# A fitted model's guesses for real and hypothetical materials (not simulated directly)

ML-r2SCAN+rVV10 run on Immm Na2PtO2(001) on Pna21 ZnGeN2(010) (remark: this method failed a lab check) finished: work of separation = 1.3 J/m²
ML-HSE06 on a learned potential's paths run on LiSi8Ag14Hg7S29 (space group No. 31), migration of the Ag interstitial, ion charge: 1, path: the easiest finished: migration barrier = 0.2 eV